compound	space group	method	direct absorption onset at α = 1 μm⁻¹ [eV]
F6 Fr2 Rb1 Sc1	Ibam	ML-r²SCAN shifted to the HSE06 gap	8.44
SmHoS2O6F2	P21/c	ML-r²SCAN shifted to the HSE06 gap	6.06
Ba(BF4)F	Pmn21	ML-r²SCAN+rVV10 shifted to the HSE06 gap	9.86
CuInSnS4	Imma	ML-r²SCAN shifted to the HSE06 gap	1.49
CuZnMgF6	P42nm	ML-r²SCAN+U shifted to the HSE06 gap	4.88
Ba5 Gd8 Te21 Zn4	I4/m	ML-r²SCAN shifted to the HSE06 gap	1.72
N8 Sr3 Th3 U1	R-3m	ML-r²SCAN shifted to the HSE06 gap	2.57
Cl1 Hg1 S1 Zn1	Pmma	ML-r²SCAN+rVV10 shifted to the HSE06 gap	3.28